According to ML-r²SCAN with HSE06 band edges, O<sub>i</sub> in Be<sub>2</sub>SrSi<sub>2</sub>O<sub>7</sub> [Pmn2<sub>1</sub>, orthorhombic] (in the growth environment that most promotes this defect) (remark: further charges may be stable) has a defect formation energy E^f for a mid-gap Fermi level of 2.64 eV.

At the ML-r²SCAN with HSE06 band edges level, Cd<sub>Al</sub> in AlGa<sub>2</sub>N<sub>3</sub> [Imm2, orthorhombic] (in the growth environment that most promotes this defect) (remark: further charges may be stable) shows a defect formation energy E^f for a mid-gap Fermi level of 3.12 eV.

At the ML model of the study of a defect (r²SCAN+rVV10, against HSE06's band edges) level, interstitial H in BaSn2S3 [P21/m] (remark: further charges may be stable) shows a mid-gap defect formation energy in the most favourable chemical-potential limit of 1.43 eV.

According to ML-r²SCAN with HSE06 band edges, Sn<sub>In</sub> in AlInZnO<sub>4</sub> [Cmcm, orthorhombic] (in the growth environment that most promotes this defect) (remark: further charges may be stable) has a defect formation energy E^f for a mid-gap Fermi level of -0.88 eV.

According to ML-r²SCAN+rVV10 with HSE06 band edges, Te<sub>As</sub> in CdAs<sub>2</sub> [I4<sub>1</sub>22, tetragonal] (in the growth environment that most promotes this defect) (remark: further charges may be stable) has a defect formation energy E^f for a mid-gap Fermi level of 0.70 eV.

According to ML-r²SCAN+rVV10 with HSE06 band edges, Ge<sub>Se</sub> in ZrSe<sub>3</sub> [P2<sub>1</sub>/m, monoclinic] (in the growth environment that most promotes this defect) (remark: further charges may be stable) has a defect formation energy E^f for a mid-gap Fermi level of 1.82 eV.

According to ML-r²SCAN+rVV10 with HSE06 band edges, P on Te's site in InGa2Te3 [C2/m] (in the growth that favours it most) (remark: further charges may be stable) has a defect formation energy E^f for a mid-gap Fermi level of 0.51 eV.

At the ML-r²SCAN with HSE06 band edges level, Va<sub>K</sub> in MoLiKO<sub>4</sub> [Cc, monoclinic] (in the growth environment that most promotes this defect) (remark: further charges may be stable) shows a defect formation energy E^f for a mid-gap Fermi level of 0.67 eV.

At the ML-r²SCAN with HSE06 band edges level, Mg<sub>Cu</sub> in GaCuSe<sub>2</sub> [I-42d, tetragonal] (in the growth environment that most promotes this defect) (remark: further charges may be stable) shows a defect formation energy E^f for a mid-gap Fermi level of 0.42 eV.

According to ML-r²SCAN with HSE06 band edges, Cu<sub>Al</sub> in AlCaSiO<sub>4</sub>F [C2/c, monoclinic] (in the growth environment that most promotes this defect) (remark: further charges may be stable) has a defect formation energy E^f for a mid-gap Fermi level of 0.55 eV.

According to ML-r²SCAN with HSE06 band edges, interstitial Pd in TeO2 [P212121] (in the growth that favours it most) (remark: further charges may be stable) has a defect formation energy E^f for a mid-gap Fermi level of 2.10 eV.

At the ML-r²SCAN with HSE06 band edges level, interstitial H in TaVO5 [P21/c] (in the growth that favours it most) (remark: further charges may be stable) shows a defect formation energy E^f for a mid-gap Fermi level of -0.78 eV.

According to an ML model of the study of a defect (r²SCAN, against HSE06's band edges), interstitial Cu in Mg2ZnAs2 [P42mc] (remark: further charges may be stable) has a mid-gap defect formation energy in the most favourable chemical-potential limit of 0.93 eV.

According to ML-r²SCAN with HSE06 band edges, Li<sub>Mg</sub> in monoclinic MgBa<sub>2</sub>Si<sub>2</sub>O<sub>7</sub> (in the growth environment that most promotes this defect) (remark: further charges may be stable) has a defect formation energy E^f for a mid-gap Fermi level of 0.04 eV.

According to ML-r²SCAN with HSE06 band edges, P on S's site in Nd10S19 [P42/n] (in the growth that favours it most) (remark: further charges may be stable) has a defect formation energy E^f for a mid-gap Fermi level of 1.15 eV.

According to ML-r²SCAN+rVV10 with HSE06 band edges, Cs<sub>Y</sub> in YCsS<sub>2</sub> [R-3m, rhombohedral] (in the growth environment that most promotes this defect) (remark: further charges may be stable) has a defect formation energy E^f for a mid-gap Fermi level of 2.27 eV.

At the ML-r²SCAN with HSE06 band edges level, Va<sub>Ge</sub> in CuY<sub>3</sub>GeS<sub>7</sub> [P6<sub>3</sub>, hexagonal] (in the growth environment that most promotes this defect) (remark: further charges may be stable) shows a defect formation energy E^f for a mid-gap Fermi level of 2.79 eV.

At the ML-r²SCAN with HSE06 band edges level, Sr<sub>Ag</sub> in GaZn<sub>2</sub>AgSe<sub>4</sub> [I-42m, tetragonal] (in the growth environment that most promotes this defect) (remark: further charges may be stable) shows a defect formation energy E^f for a mid-gap Fermi level of 1.63 eV.

At the ML-r²SCAN with HSE06 band edges level, N<sub>As</sub> in Ga<sub>5</sub>As<sub>3</sub>S<sub>3</sub> [Pmm2, orthorhombic] (in the growth environment that most promotes this defect) (remark: further charges may be stable) shows a defect formation energy E^f for a mid-gap Fermi level of 1.33 eV.

At the ML-r²SCAN with HSE06 band edges level, Re<sub>V</sub> in VCoSr<sub>2</sub>O<sub>6</sub> [Fm-3m, cubic] (in the growth environment that most promotes this defect) (remark: further charges may be stable) shows a defect formation energy E^f for a mid-gap Fermi level of -0.84 eV.

At the ML-r²SCAN with HSE06 band edges level, Li<sub>Zn</sub> in Zn<sub>2</sub>CaAs<sub>2</sub> [P-3m1, trigonal] (in the growth environment that most promotes this defect) (remark: further charges may be stable) shows a defect formation energy E^f for a mid-gap Fermi level of -0.60 eV.

At the ML-r²SCAN with HSE06 band edges level, C<sub>O</sub> in Sc<sub>2</sub>Ba<sub>2</sub>O<sub>5</sub> [Ima2, orthorhombic] (in the growth environment that most promotes this defect) (remark: further charges may be stable) shows a defect formation energy E^f for a mid-gap Fermi level of 3.06 eV.

At the ML-r²SCAN with HSE06 band edges level, Te<sub>F</sub> in Ho<sub>3</sub>LiGe<sub>2</sub>O<sub>8</sub>F<sub>2</sub> [C2/c, monoclinic] (in the growth environment that most promotes this defect) (remark: further charges may be stable) shows a defect formation energy E^f for a mid-gap Fermi level of 3.04 eV.

At the ML-r²SCAN with HSE06 band edges level, Zr<sub>Sn</sub> in Mo<sub>2</sub>SnO<sub>8</sub> [P-3m1, trigonal] (in the growth environment that most promotes this defect) (remark: further charges may be stable) shows a defect formation energy E^f for a mid-gap Fermi level of 0.35 eV.

According to ML-r²SCAN+rVV10 with HSE06 band edges, K vacancy in K2Cu2TiTe4 [P42/mcm] (in the growth that favours it most) (remark: further charges may be stable) has a defect formation energy E^f for a mid-gap Fermi level of 0.06 eV.

At the ML-r²SCAN with HSE06 band edges level, Cd<sub>i</sub> in GaMgF<sub>5</sub> [C222<sub>1</sub>, orthorhombic] (in the growth environment that most promotes this defect) (remark: further charges may be stable) shows a defect formation energy E^f for a mid-gap Fermi level of 0.41 eV.

According to ML-r²SCAN with HSE06 band edges, Cd<sub>Ag</sub> in AgSb<sub>2</sub>F<sub>11</sub> [I4/mcm, tetragonal] (in the growth environment that most promotes this defect) (remark: further charges may be stable) has a defect formation energy E^f for a mid-gap Fermi level of 0.29 eV.

At the ML-r²SCAN+rVV10 with HSE06 band edges level, Tm<sub>Mg</sub> in Cd<sub>2</sub>MgTe<sub>3</sub> [Cc, monoclinic] (in the growth environment that most promotes this defect) (remark: further charges may be stable) shows a defect formation energy E^f for a mid-gap Fermi level of 0.89 eV.

According to ML-r²SCAN with HSE06 band edges, Li<sub>Sr</sub> in Sr<sub>2</sub>PO<sub>3</sub>N [Pnma, orthorhombic] (in the growth environment that most promotes this defect) (remark: further charges may be stable) has a defect formation energy E^f for a mid-gap Fermi level of 1.05 eV.

At the ML-r²SCAN+rVV10 with HSE06 band edges level, F<sub>S</sub> in Mg<sub>2</sub>Sb<sub>2</sub>S<sub>6</sub> [R-3, rhombohedral] (in the growth environment that most promotes this defect) (remark: further charges may be stable) shows a defect formation energy E^f for a mid-gap Fermi level of 1.08 eV.

At the ML-r²SCAN with HSE06 band edges level, Va<sub>P</sub> in Be<sub>4</sub>Ge<sub>4</sub>SbAsP<sub>6</sub> [P4/mbm, tetragonal] (in the growth environment that most promotes this defect) (remark: further charges may be stable) shows a defect formation energy E^f for a mid-gap Fermi level of 1.97 eV.

At the ML-r²SCAN with HSE06 band edges level, Va<sub>In</sub> in VInCuO<sub>5</sub> [P2<sub>1</sub>/c, monoclinic] (in the growth environment that most promotes this defect) (remark: further charges may be stable) shows a defect formation energy E^f for a mid-gap Fermi level of 3.87 eV.